Predictions of a model fitted to DFT for possibly hypothetical materials (not first-principles results):

ML-r²SCAN with HSE06 band edges run on SrGa2Se4 [Fddd, orthorhombic], Vac(Sr) center (remark: further charges may be stable) finished: (0/−1) level relative to the valence band maximum = 0.69 eV
ML-r²SCAN+rVV10 with HSE06 band edges run on Rb2Pd3Se4 [Fddd, orthorhombic], N(Se) center (remark: further charges may be stable) finished: (0/−1) level relative to the valence band maximum = 1.08 eV
ML-HSE run on Ba3ZnPtO6 [R-3c], N on O's site (remark: further charges may be stable) finished: (0/−1) level relative to the valence band maximum = 1.82 eV
ML-r²SCAN with HSE06 band edges run on ZnPtF6 [R-3, rhombohedral], Li(Zn) center (remark: further charges may be stable) finished: (0/−1) level relative to the valence band maximum = 1.28 eV
ML-DD-RSH-CAM run on MgTiO3 [R-3], interstitial H (remark: further charges may be stable) finished: (0/−1) level relative to the valence band maximum = 5.73 eV
ML-r²SCAN with HSE06 band edges run on BaGeSi3O9 [P-6c2, hexagonal], Al(Si) center (remark: further charges may be stable) finished: (0/−1) level relative to the valence band maximum = 1.74 eV
ML-DD-RSH-CAM run on CsB4CN3 [P6_3/mmc, hexagonal], Sr(Cs) center (remark: further charges may be stable) finished: (0/−1) level relative to the valence band maximum = 3.45 eV
ML-HSE run on Zn24NbV15O64 [Cm], interstitial O (remark: further charges may be stable) finished: (0/−1) level relative to the valence band maximum = 2.41 eV
ML-r²SCAN+rVV10 with HSE06 band edges run on YZrAsS5 [P-1], Zr vacancy (remark: further charges may be stable) finished: (0/−1) level relative to the valence band maximum = 0.98 eV
ML-HSE run on SiO2 [P3_221, trigonal], Cr(Si) center (remark: further charges may be stable) finished: (0/−1) level relative to the valence band maximum = 4.80 eV
ML-r²SCAN with HSE06 band edges run on NaAlTe2 [I-42d], Cl on Te's site (remark: further charges may be stable) finished: (0/−1) level relative to the valence band maximum = 2.10 eV
ML-HSE run on ZnBe3Te4 [P-43m, cubic], Li(Be) center (remark: further charges may be stable) finished: (0/−1) level relative to the valence band maximum = 0.07 eV